Estimates, from a fitted model

# ML-estimated energy gap [electron volts]; ML-estimated modulus of compression [GPa]; ML-estimated enthalpy of formation from the elements [eV/atom]; ML-estimated average volume per atom [Å³]
Tl2InP2S7: 2.41 21.9 -0.50 25.1
Nd1.6Lu0.4O3: 4.84 141 -3.76 15.96
Sr0.75Ni0.25O: 2.57 103 -2.57 15.08
RbNa2Fe3Se6: 0.84 23.0 -0.78 26.4
Na3TaSe4 (P-43m): 2.85 11.4 -1.10 31.4
RbGeCuS3: 2.17 30.0 -0.79 24.3
K2CaNb3.2V0.8O12: 3.14 78 -2.82 14.77
Rb2ZnSi3Se8: 3.03 21.0 -0.92 28.4
Ni0.9Mn0.1Al2Se4: 1.37 41.2 -0.89 22.3
InAs0.98Bi0.02: 0.34 59 -0.28 28.0
Ga0.0536Ir0.6164Se2: 0.92 79 -0.39 20.6
Tm1.94Er0.06CdTe4: 1.14 44.4 -1.24 33.1
Mg3Bi0.78Sb1.22: 0.27 41.1 -0.44 26.6
K3ErCoSe2S2: 1.77 29.7 -1.49 27.4
Hf0.8Sn0.2O2: 5.32 203 -3.48 11.68
orthorhombic RbBiZnTe3 (Cmcm, no. 63): 0.82 18.3 -0.58 35.1
Ca0.96Ge0.04Sc2S4: 2.47 80 -2.23 20.7
Hg3PSe4I: 2.21 26.6 -0.23 28.4
BaZnSnO4: 3.52 98 -2.31 15.44
orthorhombic Ho3O4Br (Cmcm, no. 63): 5.62 101 -3.71 16.62
La0.9KNd0.1S2: 3.65 40.1 -2.14 28.7
P0.4As1.6Te3: 0.71 34.5 -0.03 28.0
Hg0.02MnNi0.98O6Sm2: 1.57 177 -2.81 11.23
Na2Zn(SiSe3)2: 2.96 25.3 -0.88 25.3